# Surrogate-model predictions for known or invented materials

When the cesium potassium magnesium oxide Cs$_2$K$_6$MgO$_6$ (P$\bar{1}$) is calculated with ML-r2SCAN, the band-gap shift per unit pressure is 114 meV/GPa.

We ran ML-r²SCAN+rVV10 on Cu$_2$C$_3$N$_6$H$_6$Br$_2$ (P2$_1$/m) and found that its band-gap shift per unit pressure is 81 meV/GPa.

When CaAl$_2$Te$_2$Se$_2$ (Cccm) is calculated with ML-r²SCAN+rVV10, the band-gap shift per unit pressure is -30 meV/GPa.

We ran ML-r2SCAN on NaY(PO$_4$)H (C2/m) and found that its band-gap shift per unit pressure is 53 meV/GPa.

We ran ML-r2SCAN on TlSeO3 (P21/c) and found that its band-gap shift per unit pressure is -36 meV/GPa.

We ran ML-r²SCAN+rVV10 on HfMg$_3$SnSeS$_5$ (P6$_3$/mmc) and found that its band-gap shift per unit pressure is -62 meV/GPa.

When NaY$_2$NbFe$_2$Si$_2$O$_{13}$ (P$\bar{1}$) is calculated with ML-r2SCAN, the band-gap shift per unit pressure is 3 meV/GPa.

When Ta$_2$BiAu$_2$Se$_2$S$_4$O$_{25}$ (P$\bar{1}$) is calculated with ML-r2SCAN, the band-gap shift per unit pressure is 19 meV/GPa.